Pu5Si4 (C2/m, no. 12) by ML-r2SCAN meta-GGA → imaginary part of the dielectric function at 633 nm 20.1
Pd7InS2 (I4/mmm, no. 139) by ML-r2SCAN meta-GGA → imaginary part of the dielectric function at 633 nm 18.7